crystal, symmetry, theory, elastic modulus (E) [GPa]
Ti3Ir2CuMn2Si, Amm2, ML-DFT (r2SCAN), 249
titanium molybdenum phosphide (Ti2MoP2), P4/mbm, ML-DFT (r2SCAN), 268
Pd4Pt2Sn intermetallic, C2/m, ML-DFT (r2SCAN), 144
NaIrAsO6, P-31c, ML-DFT (r2SCAN), 101